This document contains no calculations or measurements, only machine-learned estimates of what each named method would give. Some random noise has been added.

For Ta(110) on Ti-ended Mn5Si3-type Ti5Si3(0001) with an amount of C equivalent to 0.28 ML between them (remark: this method has passed no lab check, and failed one on pairs that react), surrogate r2SCAN+rVV10 gives the relaxed separation work (lower of the values for leaving the impurity on the film or on the substrate) as 3.60 J/m².
The value we adopt for the surrogate HSE06 defect-pair binding energy (all species neutral, positive for attraction) of the Be_Ga substitutional defect adjacent to C substituting for O in β-Ga2O3 is about 0.0 eV.
Going by surrogate r2SCAN, the segregation energy (energy change on moving the dopant from inside the semiconductor to its most stable interface site) for an extra Hf atom between lattice sites at the interface of Si(001) with an overlayer of NiZn (remark: an idealized interface) should be about -2.65 eV.
The surrogate HSE06 number for the neutral complex binding energy of Cd on the Ge sublattice adjacent to the Ge monovacancy in SiGe is 1.9 eV.
Within surrogate r2SCAN, the interfacial segregation energy for interstitial Ti at the interface of La (fcc) on Si(001) (remark: an idealized interface) comes to -1.4 eV.
What does surrogate HSE06 give for the defect-pair binding energy (all species neutral, positive for attraction) of one vanadium atom in an interstitial position in the first coordination shell of the B_Ti substitutional defect in rutile TiO2? 4.66 eV.
We report the surrogate HSE06 pair binding energy for Re substituting for Ge and an interstitial Li atom on neighbouring sites in Ge (remark: all defects neutral) as 1.18 eV.
Question: For a cluster of two Ga substituted next to a vacancy in germanium after capturing an extra Co atom between lattice sites, what is the incremental binding energy (separate cluster and interstitial minus the combined complex, all neutral) in surrogate HSE06? Answer: about 2.8 eV.
Within surrogate r2SCAN, the work of separation (relaxed, with the impurity staying on whichever surface gives the lower energy) for an interface holding Cl at a dose of 4.1e14 cm^-2 between Nb(110) and ζ-Fe2N-type Mo2C(111) (remark: not checked against measurements) comes to 1.4 J/m2.
Here the impurity-modified work of separation for the Ta(110)/molybdenum disilicide-type MoSi2(001) junction incorporating 12.0 atoms/nm² of O (remark: this method has passed no lab check, and failed one on pairs that react) is given by surrogate r2SCAN+rVV10 as 1.8 J/m².
